Estimates, from a fitted model

For each compound: ML-estimated energy of formation [eV/atom]; ML-estimated bulk modulus [GPa]; ML-estimated atomic volume [Å³]; ML-estimated temperature of fusion [K]
Na3Li9Sb4 -0.67 27 20.8 1113
Cs2SnF6 (cesium hexafluorostannate(IV)) -3.0 18 19.76 921
Ho6CrO12 -3.5 150 13.39 2127
YHo4BO9 -3.8 160 13.20 2283
Y0.5Fe2Nb0.5Ge2 (I4/mmm) -0.41 150 15.00 1594
BiS0.3O0.7Br -1.0 38 22.6 810
RbMgAl2 -0.06 29 28.9 839
B4H6S3 -0.27 10 13.25 392
RbAlH4 -0.29 10 17.65 504
Li3GaH6 -0.22 24 9.34 595
Ce5Ir3 (P4/ncc, No. 130) -0.72 67 25.0 1351
Rb4NiI6 -1.3 11 43.4 704
SbF5 (antimony(V) fluoride) -2.3 14 15.06 374
Nb3Co -0.09 210 16.14 1850
GdTe6As5 -0.38 43 27.4 884
TiNi2 -0.37 180 12.41 1535